Values estimated by a neural network for materials that may not exist (not calculations)

Compound; Space group; Case; Method; Site-exchange energy for two neighboring atoms [eV]
Ge2Y2Te5; R3; Ge_Y–Y_Ge double antisite, charge: 0; ML-r2SCAN+rVV10; 0.31
NaCu3HfSnO6; C2; Sn_Na–Na_Sn double antisite, charge: 0; ML-r²SCAN; 2.29
ordered Hf0.5Ti0.5N; P4/mmm; Ti_Hf–Hf_Ti double antisite, charge: 0; ML-r²SCAN; -0.29
ScSb7Te12; C2/m; Sc and Sb on each other's sites, charge: 0; ML-r2SCAN+rVV10; -0.06
Ni4O3S; R3m; S_O–O_S double antisite, charge: 0; ML-r²SCAN; 1.44
Zr4Sb7C3; P-6m2; C_Sb–Sb_C double antisite, charge: 0; ML-r²SCAN; 3.42
Co3Pt5; P4/mmm; Co_Pt–Pt_Co double antisite, charge: 0; ML-r²SCAN; 0.36
MgTi19MoO34; P2_1; Mg_Mo–Mo_Mg double antisite, charge: 0; ML-r²SCAN; 0.03
Sr2YCoO5; P1; Co and Y on each other's sites, charge: 0; ML-r²SCAN; 1.57
Fe3Sn; P63/mmc; Fe and Sn on each other's sites, charge: 0; ML-r²SCAN; 1.94
AgGa3; P63/mmc; Ga and Ag on each other's sites, charge: 0; ML-r²SCAN; 0.26
AcC2; I4/mmm; C and Ac on each other's sites, charge: 0; ML-r²SCAN; 9.39
AgPbSbTe3; P3m1; Ag_Pb–Pb_Ag double antisite, charge: 0; ML-r²SCAN; 0.25
ZnFeGe2O6; P-1; Fe_Zn–Zn_Fe double antisite, charge: 0; ML-r2SCAN+U; 0.06
Be2Al3BS8; P1; B_Be–Be_B double antisite, charge: 0; ML-r²SCAN; 0.65
Y2Au6Ga; P-3m1; Au_Y–Y_Au double antisite, charge: 0; ML-r²SCAN; 1.91